{"formula": "amorphous Si58Zn34Y8 oxide", "xc": "ML-r2SCAN with HSE06's shift", "remark": "a learned potential made the glass; this method failed a lab check", "predicted optical band gap Eg from the Tauc plot [eV]": 4.8}
{"formula": "silver(111)/calcium titanate (100) interface", "xc": "ML-r2SCAN+rVV10 with HSE06 band edges", "n-type Schottky barrier height [eV]": 0.3}
{"formula": "LiGeB10N", "sg": "P1", "xc": "ML-r²SCAN", "average linear thermal expansion coefficient at 300 K [ppm/K]": 5}
{"formula": "non-crystalline Ge-As-Se-Te (26 at.% As, 19 at.% Se and 17 at.% Te, balance Ge)", "xc": "ML-r2SCAN with HSE06's shift", "remark": "a learned potential made the glass; this method failed a lab check", "predicted optical band gap Eg from the Tauc plot [eV]": 0.6}
{"formula": "cubic V2MoOs", "sg": "Fm-3m", "case": "(110) facet", "xc": "ML-RPBE", "ΔE_ads(CO) at the RPBE level [eV]": -1.9}
{"formula": "Li4Co4Si3GeO16", "sg": "P-1", "case": "(001) surface", "xc": "ML-r²SCAN", "ionization potential [eV]": 5.8}
{"formula": "tin(100)/corundum-structured indium oxide (0001) interface", "xc": "ML-r2SCAN+rVV10 with HSE06 band edges", "n-type Schottky barrier height [eV]": -0.5}
{"formula": "monoclinic In2SiO5", "sg": "C2/c", "xc": "ML-HSE", "static dielectric constant κ": 10}
{"formula": "spinel MnIn2O4", "case": "calculated at 300 K", "xc": "ML-r²SCAN", "isotopically pure lattice thermal conductivity [W/(m·K)]": 20}
{"formula": "orthorhombic LiLuTi2O6", "sg": "Pmc21", "xc": "ML-r²SCAN", "average linear thermal expansion coefficient at 300 K [ppm/K]": 10}
{"formula": "β-Al0.5Ga1.5O3/β-AlIn0.5Ga0.5O3, coherently strained to (−201)-oriented β-Al0.25In0.25Ga1.5O3", "xc": "an ML model of a dielectric-dependent hybrid+SOC", "remark": "this method failed a lab check", "hole barrier from the first layer into the second layer [eV]": -0.2}
{"formula": "trigonal In5Os(BO3)6", "sg": "P321", "case": "In self-interstitial (In_i), under the most favorable growth conditions for the defect", "xc": "ML-r2SCAN with HSE06 band edges", "remark": "further charges may be stable", "defect formation energy at mid-gap [eV]": 4.3}
{"formula": "monoclinic Ba2Zn3In2", "sg": "C2/m", "xc": "ML-r²SCAN", "plasma energy ħω_p [eV]": 3.5}
{"formula": "non-crystalline B48.4O9.8N41.8", "xc": "ML-r2SCAN+rVV10", "remark": "a learned potential made the glass", "ΔE_form [eV atom⁻¹]": -1.3}
{"formula": "iridium(111)/dimolybdenum nitride (001) interface", "xc": "ML-r2SCAN+rVV10", "remark": "this method failed a lab check", "W_sep [J/m2]": 4.3}
{"formula": "trigonal Zr2La", "sg": "P-3m1", "xc": "ML-r2SCAN+rVV10", "bulk modulus K [GPa]": 60}
{"formula": "Ta5Nb6Rh", "sg": "Cmmm", "xc": "ML-r²SCAN", "modulus of rigidity [GPa]": 54}
{"formula": "orthorhombic Rh2Al2B", "sg": "Cmcm", "case": "(151) facet", "xc": "ML-r²SCAN", "E_vac − EF [eV]": 4.7}
{"formula": "hexagonal carbon (C)", "sg": "P63/mmc", "case": "Al in dilute solid solution", "xc": "ML-r2SCAN+rVV10", "solution energy relative to the elemental solute [eV]": 6.0}
{"formula": "cubic Cs11Tl3Bi3P5Se21", "sg": "P213", "xc": "ML-r2SCAN+rVV10", "effective mass of a hole (m*h) [m0]": 8}
{"formula": "orthorhombic RbLaF4", "sg": "Pnma", "xc": "ML-r²SCAN", "high-frequency dielectric constant ε∞": 2.4}
{"formula": "cubic Y6TaP8", "sg": "Fm-3m", "case": "(100) facet", "xc": "ML-r²SCAN", "γ_surf [J/m2]": 0.8}
{"formula": "monoclinic Na3Ca2AuO6", "sg": "C2/m", "xc": "ML-r²SCAN", "static dielectric constant κ": 10}
{"formula": "rhombohedral Ti7Pt", "sg": "R-3m", "xc": "ML-r²SCAN", "formation energy from the elements [eV atom⁻¹]": -0.3}
{"formula": "amorphous Ge62Se18Te20", "xc": "ML-r2SCAN+rVV10", "remark": "a learned potential made the glass", "mass density ρm [g cm⁻³]": 5.2}
{"formula": "cubic carbon(110)/PbFCl-type barium hydride bromide (001) heterostructure", "xc": "ML-r2SCAN+rVV10 with HSE06 band edges", "hole barrier from the film into the substrate [eV]": -0.6}
{"formula": "orthorhombic Sc8NbGe", "sg": "Pmma", "xc": "ML-r²SCAN", "bulk modulus K [GPa]": 67}
{"formula": "non-crystalline S-Ge-Se (31 at.% Ge and 22 at.% Se, balance S)", "xc": "an ML model of a learned potential", "ρ_mass [g cm⁻³]": 2.9}
{"formula": "Amm2 BaTiO3(010) on Cmm2 V2MoO8(010)", "xc": "ML-r2SCAN+rVV10", "remark": "this method failed a lab check", "W_sep [J/m2]": 2.1}
{"formula": "monoclinic Sc2(SeO3)2(SeO4)", "sg": "P21/c", "case": "H dopant on an O site (HO)", "xc": "ML-r2SCAN with HSE06 band edges", "remark": "further charges may be stable", "(0/-) thermodynamic transition level above the valence band edge [eV]": 3.5}
{"formula": "monoclinic zinc tungstate (110)/zircon-type hafnium silicate (101) heterostructure", "xc": "ML-r2SCAN+rVV10 with HSE06 band edges", "hole barrier from the film into the substrate [eV]": -0.5}
{"formula": "orthorhombic ZrSnTe3", "sg": "Pnma", "case": "(101) facet", "xc": "an ML model of the study of adsorption in HSE06+D4 (starting from r2SCAN+rVV10's structures)", "HSE06-D4 Ead of S [eV]": 0.1}